# Predictions of a model fitted to DFT for known or invented materials (not simulated directly)

We ran ML-r2SCAN meta-GGA on SrZnO2 in Pmc2_1 and found that its bulk modulus is 96 GPa. We ran ML-HSE06 hybrid DFT on the (100) surface of InGeAsS5 in P-1 (from the bulk band edges) and found that its ionization potential is 6.7 eV. We ran ML-r2SCAN meta-GGA on LuAgSe2 in P2_12_12_1 and found that its mean lattice thermal conductivity with one isotope of each element at 300 K by the Boltzmann equation in r2SCAN is 0.8 W/(m K). We ran ML-r2SCAN meta-GGA on Ag/In site exchange in AgAu9In2 in P4/mmm (charge: 0) and found that its energy to exchange two nearby atoms is -0.1 eV. We ran ML-r2SCAN meta-GGA on PdPt3La4O14 in R-3m and found that its predicted band gap is 1.0 eV. When an orthorhombic Nb2B3 (010)/orthorhombic YCuS2 (100) stack is calculated with ML-r2SCAN+rVV10 with HSE06 band edges (remark: this method failed a lab check), the electron barrier is 0.8 eV. When Ca2La2Fe6S7O7 in P2_1 is calculated with ML-HSE06 hybrid DFT, the electronic permittivity is 5.5. When the (100) GeTeSe surface in F-43m is calculated with an ML model of the study of adsorption in HSE06 (starting from r2SCAN's structures), the adsorption energy of S by HSE06 is 0.4 eV. We ran ML-r2SCAN meta-GGA on AlZnAg in Cm and found that its formation energy is 0.0 eV/atom. We ran ML-r2SCAN meta-GGA on Mg4Pd5Ga in P4/mmm and found that its plasma frequency is 6.4 eV. We ran ML-r2SCAN meta-GGA on CuMg2InSe4 in I-42m and found that its mean linear thermal expansion at 300 K is 7 ppm/K. When MnGa2F6 in Imma is calculated with ML-HSE06 hybrid DFT, the predicted band gap is 4.6 eV.